| crystal | symmetry | system | method | remark | result |
|---|---|---|---|---|---|
| non-crystalline 77SiO2-13TiO2-10MgO (mol%) | - | - | ML-DFT-r2SCAN | a learned potential made the glass | per-atom formation energy -2.94 eV per atom |
| trigonal Sr2Ta10PoN8 | P3m1, #156 | - | ML-DFT-HSE06 | - | estimated E_g 0.00 eV |
| Rb2OsOCl5 | P31m | - | ML-DFT-r2SCAN | - | directionally averaged lattice thermal conductivity κ_l at 300 K for a monoisotopic composition (Peierls–Boltzmann equation, r2SCAN) 0.55 W/mK |
| hexagonal Ag | P63/mmc, #194 | dilute Si dopant | ML-DFT-r2SCAN | - | solution energy E_sol (elemental solute reference) 0.79 eV |
| ZnCr2O4 (100) (Fd-3m)/SrMg2As2 (10-11) (P-3m1) interface | - | - | ML-r2SCAN+rVV10 with HSE06 band edges | - | barrier height for holes going from ZnCr2O4 to SrMg2As2 -2.12 eV |
| SrO (100) (Fm-3m)/Si2N2O (110) (Cmc21) interface | - | - | ML-r2SCAN+rVV10 with HSE06 band edges | - | barrier height for holes going from SrO to Si2N2O -0.25 eV |
| hexagonal Tm3Mn2Cr2Si3Se13 | P-6m2, #187 | N substitutional on Se, in the growth regime where the defect forms most readily | ML-r2SCAN+rVV10 with HSE06 band edges | further charges may be stable | defect formation enthalpy with the Fermi energy at midgap 2.18 eV |
| Cs2PoBr6 | I4/m | - | ML-r2SCAN and r2SCAN+rVV10 | - | low-frequency dielectric constant 7.9 |
| monoclinic Ra3Al3N5 | C2/c, #15 | - | ML-DFT-r2SCAN | - | m_h 2.37 mₑ |
| amorphous Si56Al24C20 oxide | - | - | ML-r2SCAN+rVV10 | a learned potential made the glass | density 2.34 g/cm³ |
| Ca2MoO5 | Pna21 | (010) surface | ML-DFT-r2SCAN | - | IP 6.19 eV |
| Pbcn W2C(010) on P-3m1 HfS2(0001) | - | - | ML-r2SCAN+rVV10 with HSE06 band edges | this method failed a lab check | Φ_Bn 0.28 eV |